## RbKFe₂S₄ (space group C2, no. 5), temperature: 300
ML-r2SCAN+rVV10 results
κL (avg., isotopically pure, 300 K, r2SCAN-BTE): 0.88 W/(m K)

## BaFe2Te4 (space group Cccm), temperature: 300
ML-r2SCAN+rVV10 results
κL (avg., isotopically pure, 300 K, r2SCAN-BTE): 1.47 W/(m K)

## AlGaAs (31.25% Al)/InAlP (37.5% In) heterojunction (substrate: GaAs(110))
ML-HSE06 with spin–orbit coupling results
remark: this method failed a lab check
VBM of the first layer relative to the second layer: 0.64 eV

## a-Si₀.₆₉Sr₀.₃₁O₁.₂₂₉N₀.₃₀₇
ML-r2SCAN meta-GGA results
remark: a learned potential made the glass
predicted band gap including tail states: 3.50 eV

## SrSn₀.₂₅Ti₀.₇₅O₃/AgTa₀.₂₅Sb₀.₇₅O₃ heterojunction (substrate: KTaO₃(001))
an ML model of a dielectric-dependent hybrid with spin–orbit coupling results
remark: this method failed a lab check
CBM of the second layer relative to the first layer: -1.28 eV

## Bi₆SnTe₁₀ (space group R-3m, no. 166)
ML-DFT (PBEsol) results
predicted band gap: 0.26 eV

## Li₄GeSe₄ (space group Pnma, no. 62)
ML-r2SCAN meta-GGA results
ion-clamped dielectric constant: 4.78

## Ca6As5Se (space group C2/m)
ML-r2SCAN meta-GGA results
formation energy: -1.43 eV/atom

## BaCo₆Ge₄O₁₄ (space group Cmcm, no. 63), O-site N, in the growth that favours it most
ML-r2SCAN with HSE06 band edges results
remark: further charges may be stable
E_form (EF at midgap): 2.16 eV

## Sr₃RuO₅(013) slab (space group Immm, no. 71)
ML-r2SCAN meta-GGA results
electron work function: 2.64 eV

## K₃NbS₄ (space group Pnma, no. 62)
ML-r2SCAN and r2SCAN+rVV10 results
ion-clamped dielectric constant: 3.75

## Ag₆Au₅Sn(011) slab (space group Immm, no. 71)
ML-r2SCAN meta-GGA results
γ_surf: 0.87 J/m^2

## Ba₂Mg₆Sn₂P₁₃ (space group P1, no. 1)
ML-r2SCAN, without spin-orbit coupling, averaged at 300 K, over all directions results
mean hole effective mass mh*: 2.25 m_0

## In₀.₁₂₅Al₀.₇₅Ga₀.₁₂₅N/InAlN (25% In) heterojunction (substrate: Al₀.₃₅Ga₀.₆₅N(0001))
ML-HSE06 with spin–orbit coupling results
remark: this method failed a lab check
VBM of the first layer relative to the second layer: -0.23 eV

## half-Heusler VFeSb (110)/cubic SrSe (100)
ML-r2SCAN+rVV10 with HSE06 band edges results
VBM of the film relative to the substrate: 1.55 eV

## 1L PtTe₂ on a NiAl (110) electrode
ML-r2SCAN+rVV10 results
Wad (unrelaxed): 1.08 J/m^2

## Sc₃AsO₇ (space group Cmcm, no. 63), Va_Sc migration, ion charge: 3, path: the easiest
ML-r2SCAN on a learned potential's paths results
E_mig: 2.10 eV

## K3GaH6 (space group Pnma)
ML-HSE06 hybrid DFT results
ion-clamped dielectric constant: 2.71

## Si₃As₂Se₃ (space group C2, no. 5)
ML-r2SCAN+rVV10 results
effective mass of a hole (m*h): 0.75 m_0

## Ti (space group P6₃/mmc, no. 194), dilute Ga solute
ML-r2SCAN meta-GGA results
heat of solution ΔH_sol from the pure element: -1.15 eV

## C (space group R-3m, no. 166), dilute Co solute
ML-r2SCAN+rVV10 results
heat of solution ΔH_sol from the pure element: 5.04 eV

## crystalline Ta₃Ru electrode on a-ZrO₂, interfacial oxygen 7 nm⁻²
ML-r2SCAN meta-GGA results
remark: a learned potential made the glass
W_sep (unrelaxed): 3.03 J/m^2

## Rh(001) on HfGeO4(112) (scheelite structure)
ML-r2SCAN+rVV10 with HSE06 band edges results
barrier height ΦBn: 3.02 eV

## a-As₄₇Zn₉Te₄₄
ML-r2SCAN+rVV10 results
remark: a learned potential made the glass
formation energy E_f: 0.04 eV/atom